# Values estimated by a neural network for known or invented materials (not calculations)

| Formula | Space group | System | Method | Result |
|---|---|---|---|---|
| Ti3OsO8 | P2 | O migration by the vacancy mechanism, charge: -2, path: the easiest | ML-r2SCAN on a learned potential's paths | barrier height for migration 1.4 eV |
| monoclinic NbWSeS3 | Pm, monoclinic | - | ML-r2SCAN+rVV10 | formation energy per atom -1.0 eV per atom |
| tetragonal Cu2WTe4 | I-42m, tetragonal | - | ML-r²SCAN | bulk elastic modulus 20 GPa |
| rhombohedral Ba2GdSbO6 | R-3, rhombohedral | (10-14) surface | ML-r²SCAN | surface energy γ 1.2 J/m^2 |